Task: estimate the ML-HSE06 result for Co4IrMn2Ta (Amm2, orthorhombic).
Answer: predicted band gap 0.00 eV

Task: estimate the ML-r2SCAN result for a neutral Si vacancy in ZrCrSi2 (Pbam) (Si-rich).
Answer: formation energy 2.16 eV

Q: What does ML-r2SCAN give for La2Fe4Sn2Pd3Rh3 (Cmm2)?
A: The plasma frequency is 2.57 eV.

Task: estimate the ML-r2SCAN result for La4MgRhZn2 (R-3m, rhombohedral).
Answer: shear modulus 18.0 GPa

Task: estimate the ML-r2SCAN result for the dilute limit of Zn doping in fcc aluminium.
Answer: heat of solution from its element 0.18 eV

Task: estimate the ML-r2SCAN result for Re in the Ni matrix (T = 550 K).
Answer: free energy of segregation to grain boundaries -0.15 eV

Task: estimate the ML-r2SCAN+rVV10 result for TaNi5BiSe (Cmmm).
Answer: predicted band gap 0.00 eV

Q: What does ML-r2SCAN give for AlGe3MgY4Zn3 (P1, triclinic)?
A: The plasma frequency is 2.56 eV.